Estimated by a model fitted to DFT

compound & method & work of separation per unit area [J/m^2] \\
\hline
P63mc BeO(11-20) on Fm-3m RbCl(110) & estimated r2SCAN+rVV10 & 0.38 \\